Learned estimates of DFT results for known or invented materials:

ML-r²SCAN+rVV10 with HSE06 band edges run on NaBr (100)/MgSe (100) interface finished: valence band offset ΔE_v (positive if lower in the substrate) = -2.01 eV
ML-r²SCAN+rVV10 run on amorphous 52.7Y₂O₃-29.5ZrO₂-15.5HfO₂-2.3Ta₂O₅ (mol%) (remark: a learned potential made the glass) finished: elastic modulus = 122 GPa
ML-r²SCAN with hybrid band edges run on amorphous Nd0.6Al0.4O1.5 on GaN (remark: a learned potential made the glass; this method failed a lab check; 4f levels left out) finished: conduction-band offset ΔE_c (insulator relative to the semiconductor) = 1.82 eV
ML-DFT-r2SCAN run on La₃Sn₇ on an InGaAs₂ (110) substrate finished: interfacial energy per unit area (γ_int) = 0.02 J m-2
ML-r²SCAN+rVV10 run on amorphous Al₀.₆₃B₀.₂Mg₀.₀₉Si₀.₀₈O₀.₈₆N₀.₄₂₃ (remark: a learned potential made the glass) finished: density ρ = 2.87 g/cc
ML-DFT-r2SCAN run on tetragonal Ra₂CaZn₂As₂F₄ (101) surface (#139) finished: γ_surf = 0.57 J m-2
ML-DFT-r2SCAN run on CaAl2SnH4 (Pmn21) finished: clamped-ion permittivity ε_∞ computed with the r2SCAN functional = 8.0
ML-r²SCAN+rVV10 run on bilayer AgNiS₄ (remark: this method failed a lab check) finished: work of separation = 0.503 J m-2
ML-DFT-r2SCAN run on monoclinic Sr₂Cu₂PPd₆ (#9) finished: α_V/3 at 300 K = 14.0 ppm/°C
an ML model of a dielectric-dependent hybrid + SOC run on SrHf0.5Ge0.5O3/KTaO3 on LaScO3(001) (remark: this method failed a lab check) finished: conduction band offset ΔE_c (positive if lower in the first layer) = -2.71 eV
ML-r²SCAN+rVV10 run on amorphous Sb₁₁As₁₀Te₆₆Se₁₃ (remark: a learned potential made the glass) finished: density ρ = 5.59 g/cc
ML-DFT-r2SCAN run on tetragonal Li₄Ag₄O (lithium silver oxide) (#139) finished: bulk modulus B_0 = 63 GPa
ML-DFT-r2SCAN run on NbSi₂ on an InAlAs₂ (110) substrate finished: interfacial energy per unit area (γ_int) = 1.51 J m-2
ML-DFT-r2SCAN run on Y3ThNi3C5 (P42/mmc), (102) surface finished: WF = 3.20 eV
ML-r²SCAN with HSE06 band edges run on Lu₅Si₃ on a Si (111) substrate (remark: this method failed a lab check) finished: n-type SBH = 0.24 eV
ML-r²SCANh run on tetragonal LaPaN₂Se (#107) (remark: without LO-TO splitting) finished: highest-frequency Γ mode without LO–TO splitting = 587 cm^-1
ML-r²SCAN+rVV10 with HSE06 band edges run on CuS₂ (110)/MgO (100) interface, coincidence cell 2 (remark: this method failed a lab check) finished: n-type SBH = 5.27 eV
ML-r²SCAN with HSE06's shift run on amorphous 73.4SiO₂-10.8Y₂O₃-8.2La₂O₃-7.6B₂O₃ (mol%) (remark: a learned potential made the glass; this method failed a lab check) finished: predicted band gap energy by the Tauc method = 6.56 eV
ML-DFT-r2SCAN run on amorphous Mg55Sb45 oxynitride with 20% N (remark: a learned potential made the glass) finished: formation energy = -1.93 eV/atom
ML-DFT-HSE06 run on Ce2SbTe3AsSe3 (P21/c) finished: electronic dielectric constant = 13.1
ML-r²SCAN+rVV10 run on amorphous Hf39Ni22La20Si19 oxide (remark: a learned potential made the glass) finished: formation energy = -3.31 eV/atom
ML-DFT-r2SCAN run on monoclinic MnAl₃N₄ (manganese aluminum nitride) (#8), neutral missing nitrogen atom, N-rich conditions finished: formation energy E_f = 2.38 eV
an ML model of the study of a defect (r²SCAN, against HSE06's band edges, with one trapped carrier's self-interaction removed) run on Cd2HgS3 (Imm2), Li on Hg's site (remark: further charges may be stable) finished: defect formation energy for a midgap Fermi level, minimized over the allowed atomic chemical potentials = 0.33 eV
ML-DFT-r2SCAN run on amorphous SiO₂/HfO₂ with a mixed-oxide dipole layer (75% Nd, 25% Rb) (remark: a learned potential made the glass; this method failed a lab check; the HfO2 is largely crystalline) finished: ΔV_th = -0.958 V